Values estimated by a neural network for known or invented materials

compound; space group; case; method; directionally averaged lattice thermal conductivity κ_l at room temperature for a monoisotopic composition (Peierls–Boltzmann equation, r2SCAN) [W/mK]
ScAlRe3Bi3O18; C2/c; temperature: 300; ML-r2SCAN meta-GGA; 1.11